Compound & Theory & Remark & Conduction band offset (Ge relative to Cd$_{0.4375}$Mg$_{0.5625}$S$_{0.5}$Se$_{0.5}$) [eV] \\
\hline
Cd0.4375Mg0.5625S0.5Se0.5/Ge on Ge(001) & ML-HSE06 with spin–orbit coupling & this method failed a lab check & 0.02 \\